- Zr2TeI2 [P-62c, no. 190]: ML-r²SCAN plasma frequency 0.93 eV